Estimates for ideal, clean interfaces

film of Ir2P(111) (Fm-3m) on Ru5Si3(010) (Pbam) by estimated r²SCAN+rVV10 → work of separation 3.8 J/m²
film of CaSO4(001) (Cmcm) on BeS(111)B (F-43m) by estimated r²SCAN+rVV10 → work of separation 0.6 J/m²
film of KTbS2(0001) (R-3m) on Bi2O2Se(112) (I4/mmm) by estimated r²SCAN+rVV10 → work of separation 0.46 J/m²
P31c Si3N4(10-10) on R-3 ZnSnF6(01-12) by estimated r²SCAN+rVV10 → work of separation 1.29 J/m²
P3121 GaAsO4(01-12) on F-43m BeS(110) by estimated r²SCAN+rVV10 → work of separation 1.26 J/m²
film of PrH2(110) (Fm-3m) on Cu2SiSe3(010) (Cc) by estimated r²SCAN+rVV10 (remark: this method failed a lab check: work of separation) → work of separation 1.69 J/m²
film of LiZnN(110) (F-43m) on TiS3(001) (P2_1/m) by estimated r²SCAN+rVV10 → work of separation 0.61 J/m²
film of Ta2GaC(0001) (P6_3/mmc) on Tm(0001) (P6_3/mmc) by estimated r²SCAN+rVV10 → work of separation 3.82 J/m²